ML estimates for known or invented materials (not simulated directly):

Calculations on CaSc2GeO6 (R3) with ML-r2SCAN yield a phonon free energy F$_{ph}$(100 K) of 68.3 meV atom⁻¹.